Machine-learning estimates, not calculations

When the O–vacancy pair moving on the Si sublattice in C54 TiSi2 is calculated with surrogate r2SCAN, the migration barrier is 1.05 eV. When Te on O's site next to Zn on Ga's site in beta-Ga2O3 [C2/m] is calculated with ML-HSE06 (remark: shallow levels aren't counted), the (3+/+) transition level above the valence band is 1.36 eV. When the complex formed by F in an interstitial position and vanadium in an interstitial position in 4H-SiC is calculated with surrogate HSE06, the binding energy of the complex (neutral pair from neutral constituents, energy cost of separating the pair) is 3.5 eV. When Cl on O's site next to I on O's site in α-Al2O3 [R-3c] is calculated with ML-estimated HSE06, the binding energy of the complex (Fermi level at the conduction band minimum, energy cost of separating the pair) is 0.79 eV.